Estimates only: a machine-learned model predicted what each named method would give, and no value below is a calculation or measurement. Some random noise has been added.

Based on surrogate r2SCAN, the impurity-modified work of separation for a film of Ir(111) on PtCoO$_{2}$(01-12) with hydrogen at an areal density of 13.0 nm^-2 at the interface (remark: not checked against measurements) is estimated at 0.8 J m-2.
We consider a layer of CuAu(101) on a substrate of Cu$_{2}$O(111) with oxygen impurities at 2.2e14 cm⁻² sandwiched between them (remark: not checked against measurements), for which the surrogate r2SCAN relaxed interfacial work of separation is 1.03 J m-2.
Property: binding energy (positive if they attract) (between neutral defects); system: the Cu-Zr pair (Cuᵢ–Zrᵢ) in rutile SnO₂; surrogate HSE06 value: -0.2 eV.
Turning to the V_W-Mo_W associate in tungstenite (tungsten disulphide) (P63/mmc, no. 194), the surrogate HSE06 E_bind (> 0 is attractive) for neutral defects amounts to -0.1 eV.
Entry for a Ta–Ag defect pair (Ta(i)–Ag(Sc)) in C-type Sc2O3: surrogate HSE06 binding energy (positive if they attract) (between neutral defects) = 7.1 eV.
For the interface segregation energy of an interstitial vanadium atom at the junction of Al (fcc) and SiGe(110) (remark: an idealized interface), surrogate r2SCAN yields about -3.0 eV.
